Compound  Symmetry  System  Functional  Defect formation energy [eV]
HfN4ScZr2  P2/m, no. 10  point defect V(N)^0, N-rich  ML-DFT-r2SCAN  3.9
BaMoO4  Pnma, no. 62  point defect V(Mo)^0, Mo-rich  ML-DFT-r2SCAN  12.0
LaMg2N4Ta  Pmn2_1, no. 31  point defect V(N)^0, N-rich  ML-DFT-r2SCAN  4.1
BaO3Ti  C2/m, no. 12  point defect V(O)^0, O-rich  ML-DFT-r2SCAN  5.8